Values estimated by a neural network for materials that may not exist (not calculations)

With ML-r2SCAN, we obtain for the (1-11) surface of Sr2Br3F13 in P-1 an E$_{vac}$ − E$_{VBM}$ of 7.93 eV.
With ML-r2SCAN+rVV10, we obtain for the (100) orthorhombic Sb$_2$S(SeS$_3$)$_2$ surface in Imm2 an E$_{vac}$ − E$_{VBM}$ of 5.69 eV.
Calculations on the (001) monoclinic IrSi$_3$As$_3$ surface in Cm with ML-r2SCAN yield an E$_{vac}$ − E$_{VBM}$ of 5.20 eV.
With ML-r2SCAN, we obtain for the (121) orthorhombic Fr$_4$KVWO$_4$F$_8$ surface in Pmm2 an E$_{vac}$ − E$_{VBM}$ of 5.58 eV.
Calculations on the (110) orthorhombic Li$_2$O surface in Ama2 with ML-r2SCAN+U+rVV10 yield an E$_{vac}$ − E$_{VBM}$ of 4.32 eV.
With ML-r2SCAN, we obtain for the (100) monoclinic KLaP$_4$O$_{12}$ surface in P2$_1$ an E$_{vac}$ − E$_{VBM}$ of 7.26 eV.
With ML-r2SCAN+rVV10, we obtain for the (010) monoclinic Hg$_2$MgS$_3$ surface in Cc an E$_{vac}$ − E$_{VBM}$ of 6.23 eV.
With ML-r2SCAN+rVV10, we obtain for the (11$\bar{1}$) monoclinic Li$_2$SnS$_3$ surface in C2/c an E$_{vac}$ − E$_{VBM}$ of 6.01 eV.
With ML-r2SCAN+rVV10, we obtain for the (110) cubic IrSbS surface in P2$_1$3 an E$_{vac}$ − E$_{VBM}$ of 5.08 eV.
With ML-r2SCAN, we obtain for the (113) surface of LuAgOTe in P4/nmm an E$_{vac}$ − E$_{VBM}$ of 4.30 eV.
With ML-r2SCAN+U+rVV10, we obtain for the (211) cubic ZnFe$_3$O$_4$ surface in Pm$\bar{3}$n an E$_{vac}$ − E$_{VBM}$ of 4.43 eV.
With ML-r2SCAN, we obtain for the (10$\bar{1}$4) rhombohedral SrHfN$_2$ surface in R$\bar{3}$m an E$_{vac}$ − E$_{VBM}$ of 2.87 eV.
Calculations on the (100) surface of V4Cu3Te4Au9O12 in P1 with ML-r2SCAN yield an E$_{vac}$ − E$_{VBM}$ of 5.27 eV.
Calculations on the (10$\bar{1}$0) hexagonal AcN surface in P6$_3$mc with ML-r2SCAN+rVV10 yield an E$_{vac}$ − E$_{VBM}$ of 2.22 eV.
Calculations on the (001) monoclinic CsZnS surface in C2 with ML-r2SCAN+rVV10 yield an E$_{vac}$ − E$_{VBM}$ of 2.26 eV.
With ML-r2SCAN+U, we obtain for the (10-2) surface of Ca3SnO4 in P21/m an E$_{vac}$ − E$_{VBM}$ of 4.09 eV.
Calculations on the (10$\bar{1}$) monoclinic H$_2$SiCS surface in P2/m with ML-r2SCAN+rVV10 yield an E$_{vac}$ − E$_{VBM}$ of 5.31 eV.
With ML-r2SCAN, we obtain for the (110) tetragonal Be$_6$Zn$_2$Cd$_2$PoSe$_9$ surface in I4mm an E$_{vac}$ − E$_{VBM}$ of 5.63 eV.
With ML-r2SCAN+rVV10, we obtain for the (0001) rhombohedral CaGa$_2$Si$_2$As$_4$ surface in R$\bar{3}$m an E$_{vac}$ − E$_{VBM}$ of 4.57 eV.
With ML-r2SCAN, we obtain for the (001) monoclinic Ba$_2$SrAl$_2$N$_4$ surface in C2/c an E$_{vac}$ − E$_{VBM}$ of 1.66 eV.
With ML-r2SCAN, we obtain for the (010) triclinic SbVO$_4$ surface in P$\bar{1}$ an E$_{vac}$ − E$_{VBM}$ of 6.37 eV.
Calculations on the (111) orthorhombic Na$_2$PtO$_3$ surface in Fddd with ML-r2SCAN yield an E$_{vac}$ − E$_{VBM}$ of 3.53 eV.
With ML-r2SCAN+U, we obtain for the (110) surface of CuZn4O5 in P-1 an E$_{vac}$ − E$_{VBM}$ of 5.68 eV.
With ML-r2SCAN+rVV10, we obtain for the (11-20) surface of BaLa2O4 in P3m1 an E$_{vac}$ − E$_{VBM}$ of 4.02 eV.